Approximate values: calculated results with some random noise added.

Result for diffusion of interstitial copper in β-gallium(III) oxide (No. 12, +1 charge state), approximate r2SCAN level, upper-bound migration barrier for 2D percolation within the (2 0 -1) plane: about 1.79 eV.
The upper limit on E_mig for 3D diffusion for diffusion of interstitial platinum in tetragonal stannous oxide (No. 129, neutral), according to approximate r2SCAN, is about 2.4 eV.
In the approximate r2SCAN description of diffusion of interstitial hydrogen in ordered ferroelectric HZO (No. 7, +1 charge state), the upper limit on E_mig for 3D diffusion is 1.11 eV.
The approximate r2SCAN prediction for the upper limit on E_mig for 3D diffusion of diffusion of interstitial argon in α-quartz silicon dioxide (No. 154, neutral) is 1.4 eV.
Approximate r2SCAN upper limit on E_mig for 3D diffusion for diffusion of selenium-site sulfur via selenium vacancies in bulk 2H-tungsten diselenide (No. 194, neutral): about 5.8 eV.
The upper limit on E_mig for 3D diffusion that approximate r2SCAN assigns to diffusion of interstitial lanthanum in α-quartz germania (No. 152, +3 charge state) is 1.6 eV.
Approximate r2SCAN puts the upper-bound migration barrier for 2D percolation within the (0 0 1) plane for diffusion of interstitial bromine in ordered crystalline IGZO (No. 10, -1 charge state) (remark: r2SCAN's barrier changed by -0.40 eV from the smaller supercell to the larger, so it may not be converged in the cell's size; In r2SCAN another form that isn't compact lies up to 0.2 eV below the one that the barrier counts from) at about 1.48 eV.
The predicted upper-bound migration barrier for 2D percolation within the (0 0 1) plane for Ge migration by the interstitial mechanism in InGaZnO4 (P2/m, ordered crystalline, charge +2), using approximate r2SCAN, is 1.25 eV.
[approximate r2SCAN] The upper-bound migration barrier for 2D percolation within the (0 1 0) plane for diffusion of interstitial nickel in polar orthorhombic hafnia (No. 29, neutral) is about 1.55 eV.
Density functional theory with approximate r2SCAN puts the upper limit on E_mig for 3D diffusion for diffusion of interstitial phosphorus in zircon-type ZrSiO4 (No. 141, +5 charge state) (remark: r2SCAN's barrier changed by -0.30 eV from the smaller supercell to the larger, so it may not be converged in the cell's size; In r2SCAN a form with the displaced host atom further from the guest, or the host further rearranged, lies up to 0.6 eV below the lowest compact form) at about 1.78 eV.
The approximate r2SCAN data give the upper limit on E_mig for 3D diffusion for diffusion of interstitial palladium in zircon-type ZrSiO4 (No. 141, +2 charge state) as about 2.54 eV.
In approximate r2SCAN, the upper limit on E_mig for 3D diffusion associated with diffusion of interstitial germanium in zircon-type ZrSiO4 (No. 141, neutral) is 1.24 eV.
If you need the upper-bound migration barrier for 2D percolation within the (0 0 1) plane for diffusion of interstitial arsenic in ordered crystalline IGZO (No. 10, +3 charge state), approximate r2SCAN gives about 1.57 eV.
